Machine-learning estimates, not calculations

According to surrogate HSE06, carbon substituting for phosphorus next to indium at a gallium site in zinc-blende GaP in F-43m has a binding energy for all-neutral constituents of 0.09 eV.
At the estimated HSE06 level, the Hf_Zr substitutional defect paired with one Si atom in place of a host O atom at nearest-neighbour distance in monoclinic ZrO2 shows a binding energy (positive if they attract) (Hf_Zr(0) + Si_O(0) → Hf_Zr–Si_O(0)) of 0.05 eV.
At the estimated HSE06 level, the N vacancy beside a Cl atom occupying a N site in h-BN (remark: shallow levels aren't counted) shows a ε(+3/+2) − E_V of 0.98 eV.
At the estimated HSE06 level, substitutional gallium on the germanium sublattice paired with a nitrogen atom at an interstitial site in zinc-blende SiGe (an ordered alloy) (remark: shallow levels aren't counted) shows a location of ε(-1/-2) above the valence band edge of 1.03 eV.
According to ML-HSE06, Cd on the Hf sublattice and substitutional Y on the Hf site on neighbouring sites in HfSiO4 in I41/amd has an energy released by the reaction Cd_Hf(-1) + Y_Hf(-1) → Cd_Hf–Y_Hf(-2) of -0.19 eV.
At the ML-estimated HSE06 level, an interstitial Mn atom directly beside Hf substituting for Y in cubic Y2O3 in Ia-3 (remark: shallow levels aren't counted) shows a transition level above valence band (+1/0) of 4.68 eV.
According to surrogate HSE06, a complex of substitutional Si on the O sublattice and Ta in place of one Hf atom in monoclinic HfO2 has a binding energy of the neutral pair of 2.25 eV.
According to ML-estimated HSE06, a vacancy of O next to interstitial Li in bixbyite Sc2O3 has an equilibrium binding energy at mid-gap of -0.35 eV.
According to ML-HSE06, Ge on Ga's site next to interstitial Be in wurtzite GaN (remark: shallow levels aren't counted) has a position of the +3/+1 level above the VBM of 2.68 eV.
According to estimated HSE06, the F_N-Cu_i pair in Si2N2O in Cmc21 (remark: shallow levels aren't counted) has a location of ε(+3/+1) above the valence band edge of 1.8 eV.
At the estimated HSE06 level, K at a site normally held by In in the first coordination shell of the Fe interstitial in bixbyite In2O3 shows a binding energy of the complex formed via K_In(0) + Fe_i(+2) → K_In–Fe_i(+2) of 2.03 eV.
According to ML-predicted HSE06, a nearest-neighbor pair of Zn substituting for Ca and W in place of one Ca atom in alpha-CaF2 has a charge-conserving binding energy for W_Ca(+1) + Zn_Ca(0) → W_Ca–Zn_Ca(+1) of 0.35 eV.